crystal & symmetry & method & predicted E$_{g}$ [eV] \\
\hline
Ag$_{3}$ScF$_{6}$ & P4$_{2}$/mcm & ML-HSE06 & 3.28 \\
CaGe$_{5}$Cl$_{12}$ & C2/m & ML-HSE06 & 3.79 \\
MnTl2Na2H6 & C2/m, no. 12 & ML-HSE06 & 1.46 \\
Ag4OSe2 & P1 & ML-GW (G₀W₀@r²SCAN) & 0.50 \\
ordered Cd$_{0.2}$Zn$_{0.8}$Te$_{0.2}$Se$_{0.8}$ & P2$_{1}$/m & ML-G0W0 with spin-orbit coupling & 2.03 \\
MgSnAs$_{2}$ & I$\bar{4}$2d & ML-DD-RSH-CAM with spin-orbit coupling & 1.35 \\
K$_{2}$ZnSb$_{2}$Te$_{5}$ & P2$_{1}$/m & ML-HSEsol & 1.06 \\
IrCoAg & P4/nmm & ML-HSE06 & 0.00 \\
KBe2InF8 & P-3m1 & ML-HSE06 & 7.81 \\
CdGa$_{2}$Se$_{4}$ & P3m1 & ML-HSE06 & 0.50 \\
VZnFe$_{3}$As$_{2}$O$_{14}$ & P2$_{1}$/m & ML-HSE06 & 2.24 \\
PtAg$_{2}$Ge$_{8}$ & P$\bar{1}$ & ML-HSE06 & 0.00 \\
RbLiO & P4/nmm & ML-G0W0 with spin-orbit coupling & 4.98 \\
Ca$_{2}$MgYAlSiO$_{8}$ & P2$_{1}$/m & ML-HSE06 & 6.15 \\
K$_{2}$Ba$_{4}$Sn$_{7}$Sb$_{2}$O$_{24}$ & P$\bar{1}$ & ML-HSE06 & 3.74 \\
Cu$_{2}$AlBSe$_{4}$ & I$\bar{4}$ & ML-PBE0 & 3.20 \\
Rb4IBr2Cl & Imma & ML-HSE06 & 5.08 \\
NaHP2O6 & C2/c & ML-HSE06 & 7.51 \\
La$_{3}$BeInS$_{7}$ & P6$_{3}$ & ML-G0W0 with spin-orbit coupling & 3.28 \\
BeIn$_{4}$Se$_{5}$ & P$\bar{3}$m1 & ML-DD-RSH-CAM with spin-orbit coupling & 1.53 \\
CaAl$_{2}$Si$_{2}$O$_{8}$ & C2/c & ML-HSE06 & 6.63 \\
C$_{16}$H$_{12}$BrMnN$_{2}$O$_{3}$S & P$\bar{1}$ & ML-HSE06 & 3.19 \\
GaTa$_{2}$F$_{11}$ & Ibam & ML-HSE06 & 4.55 \\
Cd$_{3}$Ru$_{4}$O$_{12}$ & I4/mmm & ML-HSE06 & 0.05 \\
Y(OH)S & P2$_{1}$/m & ML-HSE06 & 3.76 \\
K$_{2}$PbTe$_{2}$ & Cmm2 & ML-HSE06 & 1.50 \\
C$_{14}$H$_{9}$O$_{10}$Se$_{2}$Yb & P$\bar{1}$ & ML-HSE06 & 3.04 \\
Li$_{5}$NIBr & Imm2 & ML-HSE06 & 3.39 \\
AuSb(PO$_{4}$)$_{2}$ & Cmcm & ML-DD-r²SCANH with spin-orbit coupling & 4.26 \\
Sn(BF$_{4}$)F & P1 & ML-HSE06 & 5.94 \\
Al4GeCTe2 & I-42m & ML-HSE06 & 0.70 \\
Al$_{4}$BiSb$_{3}$ & I$\bar{4}$2m & ML-HSE06+D3 & 1.44 \\